# Approximate values from a learned model for real and hypothetical materials (not first-principles results)

ML-r2SCAN+U and PBEsol+U gives LiGeSbTe₃ in P3m1 a ν of the strongest IR band of 57 cm^-1.

ML-r2SCAN+rVV10 and PBEsol+U gives AgCrGe₂O₆ in C2 a max. thickness-shear k² of 0.8 %.

ML-DFT-r2SCAN gives a neutral Ir vacancy in HfIr₆Sn₆ in P6/mmm (iridium chemical potential at its upper limit) a ΔM_tot of 0.00 μB.

ML-r2SCAN+rVV10 gives Rb₆NdYTh₄Te₁₂ in P4̄ a resistivity–mean free path product (ρλ) of 49.0 ×10⁻¹⁶ Ω m².

ML-DFT-r2SCAN gives La2YPd2 in Cmmm a C12 of 46 GPa.

ML-r2SCAN+U gives Ga₂CrF₉ in P3̄m1 a C33 of 199 GPa.

ML-HSE06, of the electrons alone, at long wavelengths gives BaSiAs8S12F6 in P2/m a double refraction of 0.480.

ML-DFT-r2SCAN gives SrAu₂GaB in P6₃/mmc a small-sphere absorption in water over the 700–1350 nm range of 5.88 μm²/μm³.